Estimated by a model fitted to DFT

| Crystal | Case | Functional | Binding energy (Mg_Ga^{-1} + K_i^{+1} -> (Mg_Ga–K_i)^{0}, > 0 is attractive) [eV] |
|---|---|---|---|
| gallium nitride (GaN) | complex formed by a Mg substitutional on Ga and K at an interstitial site | ML-predicted HSE06 hybrid DFT | 0.67 |